Surrogate-model predictions

When Pm-3m SrHg(100) on Fm-3m Co2MnSi(211) is calculated with ML-estimated r2SCAN+rVV10, the interfacial work of separation is 2.37 J m-2.

When P63/mmc Ta2AlC(0001) on P4/nmm ZrS(001) is calculated with ML-estimated r2SCAN+rVV10, the interfacial work of separation is 2.71 J m-2.

When CaTi2O4(001) [Cmcm]/MoP(0001) [P-6m2] is calculated with ML-estimated r2SCAN+rVV10, the interfacial work of separation is 3.12 J m-2.

When NbSi2(10-10) [P6_222]/Ti5Si4(101) [P4_12_12] is calculated with ML-estimated r2SCAN+rVV10, the interfacial work of separation is 3.56 J m-2.